Task: estimate the ML-DFT-HSE06 result for a (1 1 1̄) slab of iron vanadium oxide (Fe₂V₂O₇) (C2/c) (from the bulk band edges).
Answer: ionisation energy 6.68 eV

Q: What does ML-DFT-HSE06 give for the (121) surface of MnGaSi3Ni15O15 (Pnnm) (from the bulk band edges)?
A: The ionisation energy is 5.38 eV.

Task: estimate the ML-r2SCAN+rVV10 result for the (010) surface of AgZnBSe3 (Cc) (from the bulk band edges).
Answer: ionisation energy 5.50 eV

Task: estimate the ML-DFT-r2SCAN result for a (0 1 0) slab of niobium platinum sulfide (Nb₂Pt₃S₈) (Pbam) (from the bulk band edges).
Answer: ionisation energy 5.78 eV

Q: What does ML-DFT-HSE06 give for a (1 0 0) slab of bismuth vanadium oxide (BiVO₄) (Pnc2) (from the bulk band edges)?
A: The ionisation energy is 7.61 eV.

Task: estimate the ML-r2SCAN+rVV10 result for the (310) surface of Ba3Mo2As4 (P-43m) (from the bulk band edges).
Answer: ionisation energy 2.96 eV

Q: What does ML-DFT-HSE06 give for In₄P₂Te₂Se(1 0 1) (Imm2) (from the bulk band edges)?
A: The ionisation energy is 5.59 eV.

Q: What does ML-DFT-HSE06 give for Na₂Ge₂O₅(1 0 2̄) (P2₁/c) (from the bulk band edges)?
A: The ionisation energy is 7.47 eV.

Q: What does ML-DFT-r2SCAN give for a (1 0 1̄) slab of cobalt oxide (CoO) (P2₁/c) (from the bulk band edges)?
A: The ionisation energy is 4.59 eV.

Task: estimate the ML-r2SCAN+rVV10 result for SnAg₂Te₂Se(1 0 0) (Cmc2₁) (from the bulk band edges).
Answer: ionisation energy 5.04 eV

Task: estimate the ML-DFT-HSE06 result for the (111) surface of BaPbCa2Se4 (P2/m) (from the bulk band edges).
Answer: ionisation energy 4.77 eV

Task: estimate the ML-r2SCAN+rVV10 result for In₂Te₂Se(1 0 0) (Imm2) (from the bulk band edges).
Answer: ionisation energy 5.85 eV

Q: What does ML-DFT-r2SCAN give for AlCaGeF(1 1 2) (P4/nmm) (from the bulk band edges)?
A: The ionisation energy is 3.71 eV.

Q: What does ML-DFT-HSE06 give for a (1 0 0) slab of molybdenum oxide (MoO₃) (P4/ncc) (from the bulk band edges)?
A: The ionisation energy is 9.31 eV.

Task: estimate the ML-DFT-r2SCAN result for the (010) surface of K3BaCu7S6 (C2/m) (from the bulk band edges).
Answer: ionisation energy 3.45 eV

Task: estimate the ML-r2SCAN+rVV10 result for NbSr₃P₃O(0 1 1) (Pnma) (from the bulk band edges).
Answer: ionisation energy 3.90 eV

Q: What does ML-r2SCAN+rVV10 give for the (100) surface of Bi2TeSe2 (C2/m) (from the bulk band edges)?
A: The ionisation energy is 5.30 eV.

Q: What does ML-DFT-HSE06 give for the (101) surface of AgCa2GaTe4 (I-42m) (from the bulk band edges)?
A: The ionisation energy is 5.39 eV.

Task: estimate the ML-r2SCAN+rVV10 result for ordered Sn₀.₈Ge₀.₂Se(1 3 0) (I4) (from the bulk band edges).
Answer: ionisation energy 4.25 eV

Task: estimate the ML-r2SCAN+rVV10 result for Ba₂CS₃(1 1 1̄) (C2/c) (from the bulk band edges).
Answer: ionisation energy 4.77 eV

Q: What does ML-DFT-HSE06 give for a (1 0 0) slab of manganese aluminum zirconium oxide (MnAlZrO₅) (Cmc2₁) (from the bulk band edges)?
A: The ionisation energy is 7.19 eV.

Q: What does ML-DFT-HSE06 give for a (1 0 0) slab of barium tantalum oxide (Ba₃Ta₄O₁₃) (C2/c) (from the bulk band edges)?
A: The ionisation energy is 5.96 eV.

Task: estimate the ML-DFT-HSE06 result for a (0 1 0) slab of strontium iron nitride (Sr₃Fe₃N₅) (P1̄) (from the bulk band edges).
Answer: ionisation energy 2.80 eV

Q: What does ML-r2SCAN+rVV10 give for the (100) surface of K9Fe2S7 (P213) (from the bulk band edges)?
A: The ionisation energy is 2.87 eV.